To the reader: each result here is what a machine-learned model estimates the named functional would give, not a calculation or measurement. Some random noise has been added.

With the estimated DFT-r2SCAN functional, the relaxed separation work for the Ca (111)/bixbyite-type Sc2O3 (110) junction incorporating Si impurities at 1.3e15 cm⁻² (remark: not checked against measurements) works out to 0.7 J/m^2.
With the estimated DFT-HSE06 functional, the attachment energy (one extra neutral interstitial joining a neutral cluster, positive if bound) for the Nb_i defect trapped by a vacancy decorated with three B on adjacent substitutional sites in diamond cubic silicon (Fd-3m, no. 227) works out to 3.99 eV.
Within the estimated DFT-HSE06 approximation, the association energy (> 0 is attractive) for neutral pair from neutral constituents for the (Au_i–Zr_Si) defect complex in elemental silicon-I takes the value about 3.1 eV.
Going by estimated r2SCAN+rVV10, the interfacial work of separation (both surfaces relaxed, impurity retained by the one that binds it more strongly) for an interface holding 4.3 atoms/nm² of Cl between Ag (111) and α-MoB-type WB (112) (remark: this method has passed no lab check, and failed one on pairs that react) should be 0.80 J/m^2.
What does estimated DFT-r2SCAN give for the segregation energy (final minus initial energy as the dopant leaves the semiconductor interior for the best interface site) of interstitial Ta in the interfacial region of Pt/Ge (111) (remark: an idealized interface)? -3.4 eV.
In this work, the binding energy (positive if they attract) (between neutral defects) for the complex formed by an interstitial nitrogen atom and a substitutional selenium impurity at the oxygen site in C-type Sc<sub>2</sub>O<sub>3</sub> at the estimated DFT-HSE06 level is 0.5 eV.
In the estimated r2SCAN+rVV10 description of Al (001) on B-terminated aluminium diboride-type AlB2 (0001) with an amount of B equivalent to 0.55 ML between them (remark: this method has passed no lab check, and failed one on pairs that react), the work of separation (relaxed separated slabs minus the joined interface, per unit area, with the impurity on its preferred side) is 1.9 J/m^2.
Within estimated DFT-r2SCAN, the impurity-modified work of separation for W (110) on Ti-terminated Mn5Si3-type Ti5Si3 (0001) with C at an areal density of 8.4 nm^-2 between them (remark: not checked against measurements) comes to 3.7 J/m^2.
Estimated DFT-r2SCAN best-site segregation energy (interface minus semiconductor interior) for C on a host lattice site where PdGe meets Ge (111) (remark: an idealized interface): about -0.4 eV.
The value we adopt for the estimated DFT-r2SCAN segregation energy (energy change on moving the dopant from inside the semiconductor to its most stable interface site) of an extra Ti atom between lattice sites placed at the Pd5B2-on-Ge (111) interface (remark: an idealized interface) is -1.45 eV.
The estimated DFT-HSE06 value of the total binding energy (energy released on assembling the neutral cluster from isolated neutral defects) for a vacancy with two In and one Zn on neighbouring lattice sites in germanium is 3.2 eV.
Estimated DFT-HSE06 predicts the binding energy (positive if bound) for neutral pair from neutral constituents for a nearest-neighbor W_{La}–Nb_{i} pair in rhombohedral perovskite LaAlO3 to be about 6.3 eV.
As for Pt (111) on Ga-terminated 211 MAX-type Ti2GaC (0001) with 12.3 atoms of O per square nanometre where the two meet (remark: not checked against measurements), the relaxed work of adhesion with estimated DFT-r2SCAN comes out at about 0.57 J/m^2.
If estimated DFT-r2SCAN is used for the Sb_Si substitutional defect placed at the Ni2B-on-Si (111) interface (remark: an idealized interface), the resulting dopant segregation energy (positive if the dopant prefers the semiconductor interior to every interface site) is -0.8 eV.
With the estimated DFT-r2SCAN functional, the segregation energy (negative when the best interface site is more stable than a site inside the semiconductor) for one H atom in an interstitial position at the interface of Mo2C on Si (110) (remark: an idealized interface) works out to -1.41 eV.
Based on estimated DFT-HSE06, the pairwise binding energy for one Mo atom adsorbed on the sheet and Br at a site normally held by Se in adjacent positions in the single-layer MoSe2 lattice (remark: all defects neutral) is estimated at 2.3 eV.
